Estimates, from a fitted model

Each compound, then its ML-estimated formation enthalpy [eV atom⁻¹]
Cd₃GaP₃ = -0.26
Bi₃In = -0.05
RbCoBrO2F5 = -1.65
Au₃I₇K₂ = -0.59
Mg0.5Eu0.5ZrO3 = -3.59
Ni4Te3 = -0.24
CCl₆K₂ = -1.29
YbI5 = -0.97
CaCl₆Ti = -2.10
Br₆LaPr = -2.31
AgNbS = -0.62
Au₅F₂₁Fe₂ (P1̄, triclinic) = -1.47
zirconium monogermanide (ZrGe) = -0.92
EuBr3 = -2.03
AlCuRh₂ = -0.56
Ir₃Nd₄S₁₂ = -1.48